Surrogate-model predictions

Within estimated HSE06, N on O's site next to a vacancy of O in monoclinic HfO2 (remark: shallow levels aren't counted) is found to have a ε(+4/+1) − E_V of 1.31 eV.